Estimated by a model fitted to DFT

1. film of cubic ScPd₃ (100) on cubic LaS (100): ML-r²SCAN+rVV10 work of separation per unit area 2.42 J/m2
2. film of cubic K₂PtCl₆ (100) on tetragonal MnF₂ (110): ML-r²SCAN+rVV10 work of separation per unit area 0.32 J/m2
3. film of orthorhombic Ba₂ZnSb₂ (110) on tetragonal MgF₂ (110): ML-r²SCAN+rVV10 work of separation per unit area 0.55 J/m2
4. film of tetragonal TiAl₃ (101) on hexagonal HfB₂ (0001): ML-r²SCAN+rVV10 work of separation per unit area 4.39 J/m2
5. film of orthorhombic PtSi (011) on trigonal CaI₂ (0001): ML-r²SCAN+rVV10 (remark: this method failed a lab check: work of separation) work of separation per unit area 0.27 J/m2
6. film of cubic Ir₃Ge₇ (110) on tetragonal Nb₅Ge₃ (110): ML-r²SCAN+rVV10 work of separation per unit area 3.59 J/m2
7. film of C15 NdMg₂ (111) on C15 ScNi₂ (111): ML-r²SCAN+rVV10 work of separation per unit area 2.9 J/m2
8. Cmcm Ta3N5(001) on Pm-3m LaAlO3(110): ML-r²SCAN+rVV10 work of separation per unit area 1.81 J/m2
9. I41/a HfGeO4(001) on R-3m BaTiF6(01-12): ML-r²SCAN+rVV10 work of separation per unit area 1.07 J/m2
10. film of rock-salt TbAs (100) on fcc Cu (111): ML-r²SCAN+rVV10 work of separation per unit area 1.85 J/m2
11. Cmcm Pd3S(001) on F-43m GaN(100): ML-r²SCAN+rVV10 (remark: this method failed a lab check: work of separation) work of separation per unit area 3.32 J/m2
12. film of orthorhombic SnS (100) on tetragonal Pr₂O₂Te (101): ML-r²SCAN+rVV10 work of separation per unit area 0.58 J/m2
13. film of tetragonal Ba₂ZnN₂ (001) on orthorhombic Ca₂Si (100): ML-r²SCAN+rVV10 work of separation per unit area 1.23 J/m2
14. film of cubic ScPd₃ (100) on tetragonal SnF₄ (001): ML-r²SCAN+rVV10 (remark: this method failed a lab check: work of separation) work of separation per unit area 2.28 J/m2
15. film of cubic ScB₁₂ (110) on hexagonal Cd (101̄1): ML-r²SCAN+rVV10 work of separation per unit area 2.05 J/m2
16. Cmme Pb2OClF(111) on Fm-3m LiBr(110): ML-r²SCAN+rVV10 work of separation per unit area 0.48 J/m2
17. TiN (001) bonded to Ti-terminated tetragonal perovskite-structured PbTiO₃ (100): ML-r²SCAN+rVV10 (remark: this method failed a lab check: a work of adhesion's change between two substrates) interface separation energy 1.84 J/m2
18. film of tetragonal InBi (102) on tetragonal CuBSe₂ (110): ML-r²SCAN+rVV10 (remark: this method failed a lab check: work of separation) work of separation per unit area 0.43 J/m2
19. film of tetragonal W₂B (001) on cubic YSe (100): ML-r²SCAN+rVV10 work of separation per unit area 2.35 J/m2
20. film of tetragonal Ti₅Si₄ (001) on cubic RuGe (100): ML-r²SCAN+rVV10 (remark: this method failed a lab check: work of separation) work of separation per unit area 3.97 J/m2
21. film of hexagonal Tc (0001) on cubic Li₃Sb (111): ML-r²SCAN+rVV10 (remark: this method failed a lab check: work of separation) work of separation per unit area 1.61 J/m2
22. film of δ-NbN (100) on orthorhombic PtO₂ (100): ML-r²SCAN+rVV10 (remark: this method failed a lab check: work of separation) work of separation per unit area 3.99 J/m2
23. film of cubic SrMg (111) on trigonal Ni₂In₃ (101̄0): ML-r²SCAN+rVV10 work of separation per unit area 2.13 J/m2
24. Fm-3m Pt(100) on P63/mmc Hf(10-11): ML-r²SCAN+rVV10 work of separation per unit area 6.75 J/m2
25. film of ZrSi2-type HfGe₂ (001) on tetragonal Zr₃GeO₈ (101): ML-r²SCAN+rVV10 (remark: this method failed a lab check: work of separation) work of separation per unit area 1.51 J/m2
26. film of D0a TaNi₃ (010) on cubic GaSb (110): ML-r²SCAN+rVV10 (remark: this method failed a lab check: work of separation) work of separation per unit area 2.94 J/m2
27. F-43m ScNiSb(110) on F-43m SiC(110): ML-r²SCAN+rVV10 work of separation per unit area 2.68 J/m2
28. film of tetragonal VNi₃ (112) on orthorhombic TlF (001): ML-r²SCAN+rVV10 (remark: this method failed a lab check: work of separation) work of separation per unit area 1.14 J/m2
29. film of bcc Li (110) on C15 LuIr₂ (111): ML-r²SCAN+rVV10 work of separation per unit area 2.82 J/m2
30. film of triclinic HfZrO₄ (001) [baddeleyite (001)] on orthorhombic BaI₂ (100): ML-r²SCAN+rVV10 work of separation per unit area 0.71 J/m2
31. P63/mmc AuSn(0001) on Pm-3m PrHg(110): ML-r²SCAN+rVV10 work of separation per unit area 2.2 J/m2
32. film of rutile RuO₂ (100) on orthorhombic Sb₂S₃ (101): ML-r²SCAN+rVV10 (remark: this method failed a lab check: work of separation) work of separation per unit area 0.72 J/m2